These calculated values have been blurred a little, so none is exact

Task: estimate the approximate hybrid DFT (HSE06) result for the hydrogen–hydrogen complex (H_{i}–H_{i}) in baddeleyite-type hafnium oxide.
Answer: association energy (Fermi level in the middle of the gap, energy released on pairing) -0.1 eV